ML estimates for real and hypothetical materials

According to ML-r2SCAN, a-Hf56S44 (remark: a learned potential made the glass) has a total dielectric constant (electronic + ionic) of 18.

At the ML model of a dielectric-dependent hybrid + spin-orbit coupling level, the β-Ga2O3/β-Ga0.75Al1.25O3 heterojunction, coherently strained to (001)-oriented β-Al1.25In0.25Ga0.5O3 (remark: this method failed a lab check) shows a conduction-band offset (β-Al1.25Ga0.75O3 minus β-Ga2O3) of 1.2 eV.